Machine-learning estimates, not calculations

Crystal & Theory & Remark & Work of separation [J/m²] \\
\hline
film of tetragonal PbTiO$_3$(100) on BaCu$_2$O$_2$(001) & surrogate r²SCAN+rVV10 & - & 2.5 \\
film of Mg(0001) on PrScO$_3$(001) & surrogate r²SCAN+rVV10 & this method failed a lab check: work of separation & 1 \\
film of YRh$_2$(110) on Bi(01$\bar{1}$2) & surrogate r²SCAN+rVV10 & - & 2.5 \\
film of LaSeF(10$\bar{1}$2) on WS$_2$(0001) & surrogate r²SCAN+rVV10 & - & 0.4 \\
film of Fe$_2$B(001) on ferroelectric orthorhombic HfO$_2$(100) & surrogate r²SCAN+rVV10 & this method failed a lab check: work of separation & 2 \\
Cmcm LaRh(010) on P63/mmc Er(0001) & surrogate r²SCAN+rVV10 & - & 2 \\
Fm-3m TaC(100) on Fd-3m LiGa(100) & surrogate r²SCAN+rVV10 & - & 1.8 \\
film of Ti$_2$GaC(0001) on BaZnOS(011) & surrogate r²SCAN+rVV10 & this method failed a lab check: work of separation & 1.8 \\